Compound	Space group	System	Functional	Formation energy E_f [eV]
orthorhombic Sn2Hg	Cmcm	neutral Sn-site vacancy, Sn-rich chemical potentials	ML-r2SCAN	0.31
orthorhombic ZnMg8Ra3O12	Immm	neutral Mg-site vacancy, Mg-rich chemical potentials	ML-r2SCAN	7.20
Y2Os3Si5	Pnnm	neutral Y vacancy, Y-rich	ML-r2SCAN	4.41
tetragonal HgOs4Zr5	P4/mmm	neutral Hg-site vacancy, Hg-rich chemical potentials	ML-r2SCAN	1.29
Ba2Mg12O5	R-3m	neutral Mg vacancy, Mg-rich	ML-r2SCAN	0.52
tetragonal Cd2AsCl	I-42d	neutral Cl-site vacancy, Cl-rich chemical potentials	ML-r2SCAN	2.88
rhombohedral Ti2CN	R-3m	neutral N-site vacancy, N-rich chemical potentials	ML-r2SCAN	2.95
Ba3Cu4Bi4	Immm	neutral Ba vacancy, Ba-rich	ML-r2SCAN	3.09
orthorhombic Zr2O9As2	Cmce	neutral O-site vacancy, O-rich chemical potentials	ML-r2SCAN	2.32
cubic Ga4Cu4Ca3	I-43m	neutral Ca-site vacancy, Ca-rich chemical potentials	ML-r2SCAN	2.25
orthorhombic PaMnNaS4	Imma	neutral S-site vacancy, S-rich chemical potentials	ML-r2SCAN	3.48
Co2OsO3	Cmcm	neutral O vacancy, O-rich	ML-r²SCAN+rVV10	3.57
orthorhombic AlPdNb	Pnma	neutral Pd-site vacancy, Pd-rich chemical potentials	ML-r2SCAN	2.80
BeGeTe	P3m1	neutral Be vacancy, Be-rich	ML-r²SCAN+rVV10	1.09
monoclinic C20H18FeO	P2_1	neutral O-site vacancy, O-rich chemical potentials	ML-r²SCAN+U	3.85
Sr2Pd2Pb	Fdd2	neutral Pd vacancy, Pd-rich	ML-r2SCAN	1.04
monoclinic Cu4Mg5Si6P5O30	C2	neutral O-site vacancy, O-rich chemical potentials	ML-r²SCAN+U	3.83
monoclinic SnCu2Rb2Te4	C2/c	neutral Cu-site vacancy, Cu-rich chemical potentials	ML-r2SCAN	0.27
orthorhombic BaNaN	Pnma	neutral N-site vacancy, N-rich chemical potentials	ML-r2SCAN	1.28
cubic IrTa3	Pm-3n	neutral Ta-site vacancy, Ta-rich chemical potentials	ML-r2SCAN	3.50
hexagonal Ce3MgN4	P-6m2	neutral N-site vacancy, N-rich chemical potentials	ML-r2SCAN	2.70
monoclinic PuO5Se	P2_1/m	neutral O-site vacancy, O-rich chemical potentials	ML-r2SCAN	1.76
tetragonal Ga2BeSiN4	I-4	neutral N-site vacancy, N-rich chemical potentials	ML-r2SCAN	4.82
monoclinic Zr4SiGe2Pt2Rh4	C2	neutral Pt-site vacancy, Pt-rich chemical potentials	ML-r2SCAN	3.12
La2Pd2Se	R-3m	neutral Pd vacancy, Pd-rich	ML-r²SCAN+rVV10	1.02
orthorhombic NiPd	Pnma	neutral Pd-site vacancy, Pd-rich chemical potentials	ML-r2SCAN	1.38
trigonal Mg3Sb2 (magnesium antimonide)	P-3m1	neutral Mg-site vacancy, Mg-rich chemical potentials	ML-r²SCAN+rVV10	1.51
monoclinic Rh4Ga4Cu6YAmO24	P2/m	neutral Cu-site vacancy, Cu-rich chemical potentials	ML-r2SCAN	2.94
monoclinic In2Hg5S8	C2	neutral In-site vacancy, In-rich chemical potentials	ML-r²SCAN+rVV10	3.83
monoclinic Fe2Cs8O7	P2_1/c	neutral O-site vacancy, O-rich chemical potentials	ML-r²SCAN+U	4.10
Lu2Ti9Al3H13	P2	neutral Ti vacancy, Ti-rich	ML-r2SCAN	2.11
orthorhombic Rh5Ga19Mn	Pnna	neutral Mn-site vacancy, Mn-rich chemical potentials	ML-r2SCAN	1.10